Neither calculated nor measured, every value below is a machine-learned model's estimate of what the named method would find. Some random noise has been added.

Within the ML-HSE approximation, the trapping energy (energy released when the neutral cluster binds one more neutral interstitial) for the chlorine interstitial added to a monovacancy with four Te substituted in its first shell in diamond-cubic Ge (Fd-3m) takes the value about 1.4 eV.
If you need the E$_{bind}$ (neutral pair from neutral constituents, positive = bound) for W on Ge's site next to interstitial Co in diamond-cubic Ge (Fd-3m), ML-HSE gives 1.8 eV.
For the binding energy (neutral pair from neutral constituents, isolated defects minus complex) for the (Ni_{Ge}–Au_{Si}) defect complex in zinc-blende SiGe (ordered mixed crystal), the ML-HSE value is about 0.5 eV.
With exchange and correlation described by ML-HSE, the binding energy (positive if they attract) (between neutral defects) for a gallium atom occupying a silicon lattice site complexed with the aluminum interstitial (Ga_{Si}–Alᵢ) in zinc-blende SiGe (F4̄3m, ordered alloy) is 1.81 eV.
For the binding energy (positive if they attract) (between neutral defects) of the Ru-Ti pair (Ru_Ge–Ti_Ge) in germanium, ML-HSE yields about 1.22 eV.
The ML-HSE value of the interstitial trapping energy (energy before capture minus energy after, neutral charge states throughout) for an extra boron atom between lattice sites attached to the Ga2V cluster in diamond cubic Si (Fd-3m) is about 5.8 eV.
The value we adopt for the ML-HSE complex binding energy (energy cost of separating the pair) for neutral defects of an Ag–Sn defect pair (Agᵢ–Sn_Si) in zincblende Si₀.₅Ge₀.₅ (F-43m, an ordered alloy) is about 0.21 eV.
The incremental interstitial binding energy obtained with ML-HSE for a vacant site bordered by three Se in substitutional positions in diamond-cubic germanium (Fd3̄m, cubic) with an extra cobalt atom between lattice sites attached (remark: all defects neutral) is 2.1 eV.
Question: For the Sc_{i}-Ru_{i} associate in zinc-blende Si0.5Ge0.5 (ordered alloy), what is the binding energy of the complex (positive = bound) for neutral pair from neutral constituents in ML-HSE? Answer: 1.60 eV.
Our ML-HSE estimate of the binding energy Eb (energy released on pairing) for neutral defects for an interstitial Sc atom complexed with B incorporated on the Si sublattice (Scᵢ–B(Si)) in zinc-blende Si₀.₅Ge₀.₅ (ordered alloy structure) is about 1.6 eV.
The ML-HSE functional places the pairing energy (positive if bound) for neutral defects for Au on Si's site next to Nb on Ge's site in zinc-blende SiGe (F-43m, an ordered alloy) at 1.61 eV.
